Learned estimates of DFT results for known or invented materials (not calculations):

Q: What does ML-r²SCAN + spin-orbit coupling give for Cs2SeS4 (space group C2/m)?
A: The k-linear conduction-band spin-splitting coefficient is 0.0000 eV Å.

Task: estimate the ML-r²SCAN + spin-orbit coupling result for Ag5I4Cl (space group R3m).
Answer: k-linear conduction-band spin-splitting coefficient 0.1362 eV Å

Task: estimate the ML-r²SCAN + spin-orbit coupling result for SrTe2 (space group Pa-3).
Answer: k-linear conduction-band spin-splitting coefficient 0.0000 eV Å

Task: estimate the ML-r²SCAN + spin-orbit coupling result for Zn16H28Mo2N4PdS2 (space group P-1).
Answer: k-linear conduction-band spin-splitting coefficient 0.0000 eV Å

Task: estimate the ML-r²SCAN + spin-orbit coupling result for SbMoPO8 (space group Pnma).
Answer: k-linear conduction-band spin-splitting coefficient 0.0000 eV Å

Q: What does ML-r²SCAN + spin-orbit coupling give for Zn2ScAlS5 (space group R3m)?
A: The k-linear conduction-band spin-splitting coefficient is 0.0522 eV Å.

Task: estimate the ML-r²SCAN + spin-orbit coupling result for ThMo2O8 (space group C2/c).
Answer: k-linear conduction-band spin-splitting coefficient 0.0000 eV Å

Q: What does ML-r²SCAN + spin-orbit coupling give for SrAgTeF (space group P4/nmm)?
A: The k-linear conduction-band spin-splitting coefficient is 0.0000 eV Å.

Task: estimate the ML-r²SCAN + spin-orbit coupling result for Cs2MoO2(P2O7) (space group C2/c).
Answer: k-linear conduction-band spin-splitting coefficient 0.0000 eV Å

Q: What does ML-r²SCAN + spin-orbit coupling give for LiBiSeI2 (space group P3c1)?
A: The k-linear conduction-band spin-splitting coefficient is 1.0886 eV Å.

Task: estimate the ML-r²SCAN + spin-orbit coupling result for C6H6AgTaN4 (space group Pm).
Answer: k-linear conduction-band spin-splitting coefficient 0.1376 eV Å

Q: What does ML-r²SCAN + spin-orbit coupling give for Rb3BiCl6 (space group P42/m)?
A: The k-linear conduction-band spin-splitting coefficient is 0.0000 eV Å.

Q: What does ML-r²SCAN + spin-orbit coupling give for Ra2TeS (space group R-3m)?
A: The k-linear conduction-band spin-splitting coefficient is 0.0000 eV Å.

Q: What does ML-r²SCAN + spin-orbit coupling give for LaZn(HSO3)2Br (space group P2/c)?
A: The k-linear conduction-band spin-splitting coefficient is 0.0000 eV Å.

Task: estimate the ML-r²SCAN + spin-orbit coupling result for ZnBa3F8 (space group Pm-3m).
Answer: k-linear conduction-band spin-splitting coefficient 0.0000 eV Å

Q: What does ML-r²SCAN + spin-orbit coupling give for Ga2TeS2 (space group R3m)?
A: The k-linear conduction-band spin-splitting coefficient is 0.4055 eV Å.